Estimated by a model fitted to DFT

{"formula": "α-MoGe2(001) with a TaN(10-10) [P-6m2] overlayer", "xc": "ML-estimated r2SCAN+rVV10", "separation work [J/m²]": 2.5}